Surrogate-model predictions

* silicon, Al interstitial [0]: ML-r2SCAN migration barrier 1.39 eV
* germanium, Mg_Ge-N_Ge complex: ML-predicted HSE06 binding energy when E_F lies at the conduction band's bottom 1.07 eV
* monoclinic HfO2, In_Hf substitution next to a Hf vacancy: ML-estimated HSE06 binding energy of the neutral pair 0.8 eV
* GaN [P63mc], iodine hopping via vacancies, wurtzite, on N's site, paired with a vacancy of N, charge +1: ML-r2SCAN migration energy 4.49 eV
* monoclinic ZrO2 [P21/c], hafnium replacing a zirconium atom next to oxygen in place of one zirconium atom: surrogate HSE06 (remark: shallow levels aren't counted) -1/-2 level relative to the VBM 3.33 eV
* wurtzite AlN [P63mc], Cl on N's site next to Ti on Al's site: ML-predicted HSE06 (remark: shallow levels aren't counted) transition level above valence band (+2/+1) 3.51 eV
* quartz-type GeO2, complex of an extra Na atom between lattice sites and K on the Ge sublattice at nearest-neighbour separation: ML-estimated HSE06 binding energy of the neutral pair 5.53 eV
* 3C-SiC [F-43m], one Na atom in an interstitial position paired with a single Si vacancy at nearest-neighbour distance: ML-estimated HSE06 (remark: shallow levels aren't counted) thermodynamic +1/0 level above the valence band 0.44 eV